Surrogate-model predictions

corundum (Al2O3), nearest-neighbor pair of sulfur on the oxygen site and a fluorine atom occupying an oxygen site; estimated HSE06; binding energy (positive if they attract) (F_O(+1) + S_O(0) → F_O–S_O(+1)) 0.27 eV